a-SiO₂/a-HfO₂ (oxide layer: 75% Ac + 25% P) | ML-r2SCAN (remark: a learned potential made the glass; this method failed a lab check; the HfO2 is largely crystalline) | threshold shift -0.564 V
amorphous SiO2/HfO2 with an oxide layer of 50% Sr and 50% Ti | ML-r2SCAN (remark: a learned potential made the glass; this method failed a lab check; the HfO2 is largely crystalline) | threshold shift -0.628 V
amorphous SiO2/HfO2 with an oxide layer of Nb | ML-r2SCAN (remark: a learned potential made the glass; this method failed a lab check; the HfO2 is largely crystalline) | threshold shift -0.238 V
a-SiO₂/a-HfO₂ (oxide layer: 75% P + 25% Be) | ML-r2SCAN (remark: a learned potential made the glass; this method failed a lab check; the HfO2 is largely crystalline) | threshold shift -0.312 V
a-SiO₂/a-HfO₂ (oxide layer: 75% Ac + 25% W) | ML-r2SCAN (remark: a learned potential made the glass; this method failed a lab check; the HfO2 is largely crystalline) | threshold shift -0.513 V
a-SiO₂/a-HfO₂ (oxide layer: 75% V + 25% B) | ML-r2SCAN (remark: a learned potential made the glass; this method failed a lab check; the HfO2 is largely crystalline) | threshold shift -0.206 V
a-SiO₂/a-HfO₂ (oxide layer: 50% Ti + 50% Y) | ML-r2SCAN (remark: a learned potential made the glass; this method failed a lab check; the HfO2 is largely crystalline) | threshold shift -0.182 V
a-SiO₂/a-HfO₂ (oxide layer: 75% Tb + 25% Ti) | ML-r2SCAN (remark: a learned potential made the glass; this method failed a lab check; the HfO2 is largely crystalline) | threshold shift -0.299 V